ordered Zr0.75Ti0.25N (Pm-3m), (111) slab; ML-DFT-r2SCAN; surface formation energy: 2.5 J m⁻²
CaAs2O6 (P-31m), (11-20) surface; ML-DFT-r2SCAN; surface formation energy: 1.1 J m⁻²